Task: estimate the ML-DFT-r2SCAN result for Hf2MoPd2 (space group P4/mbm).
Answer: interband ε2 (2 eV) 21.6

Task: estimate the ML-DFT-r2SCAN result for In$_{24}$Fe$_7$Co (space group P2/m).
Answer: interband ε2 (2 eV) 29.9

Task: estimate the ML-DFT-r2SCAN result for LiMgAl$_6$ (space group Fm$\bar{3}$m).
Answer: interband ε2 (2 eV) 33.7

Q: What does ML-DFT-r2SCAN give for YCr3Sn2 (space group P63/mmc)?
A: The interband ε2 (2 eV) is 17.0.

Q: What does ML-DFT-r2SCAN give for Pd$_5$InSi (space group P4/mmm)?
A: The interband ε2 (2 eV) is 21.7.

Q: What does ML-DFT-r2SCAN give for CaYIn$_2$Ir$_2$Rh$_2$ (space group P4/mmm)?
A: The interband ε2 (2 eV) is 17.5.

Task: estimate the ML-DFT-r2SCAN result for Pr$_2$Pt$_4$Ir$_3$Ga (space group P$\bar{4}$m2).
Answer: interband ε2 (2 eV) 24.6

Task: estimate the ML-DFT-r2SCAN result for Y$_3$FePd$_2$Sn$_3$ (space group P$\bar{6}$2m).
Answer: interband ε2 (2 eV) 18.9

Task: estimate the ML-DFT-r2SCAN result for SrTi$_5$Sb$_3$ (space group Cmcm).
Answer: interband ε2 (2 eV) 15.4

Task: estimate the ML-DFT-r2SCAN result for Ca$_3$Zn (space group P4/mmm).
Answer: interband ε2 (2 eV) 4.37

Q: What does ML-DFT-r2SCAN give for Ti$_{16}$Mn$_{24}$Si$_7$Sn (space group C2/m)?
A: The interband ε2 (2 eV) is 23.2.

Task: estimate the ML-DFT-r2SCAN result for La9Y6Mg9FeCu3Pd3 (space group P-62m).
Answer: interband ε2 (2 eV) 16.3

Task: estimate the ML-DFT-r2SCAN result for TbMn$_{13}$ (space group Fm$\bar{3}$c).
Answer: interband ε2 (2 eV) 19.5

Task: estimate the ML-DFT-r2SCAN result for Rh2Ga2Ir (space group P-3m1).
Answer: interband ε2 (2 eV) 18.4

Task: estimate the ML-DFT-r2SCAN result for Ba$_6$Mg$_{14}$Al$_9$Ga$_{10}$ (space group Amm2).
Answer: interband ε2 (2 eV) 28.2

Q: What does ML-DFT-r2SCAN give for SrPtAuGa2 (space group P4/nmm)?
A: The interband ε2 (2 eV) is 15.3.